Task: estimate the ML-DFT-r2SCAN result for a neutral O vacancy in triclinic NaCa$_{15}$Ir$_{8}$Np$_{8}$O$_{48}$ (space group No. 1) (O-rich).
Answer: formation energy 3.63 eV

Task: estimate the ML-DFT-r2SCAN result for a neutral C vacancy in rhombohedral HfNbC$_{2}$ (hafnium niobium carbide) (space group No. 166) (C-rich).
Answer: formation energy 0.62 eV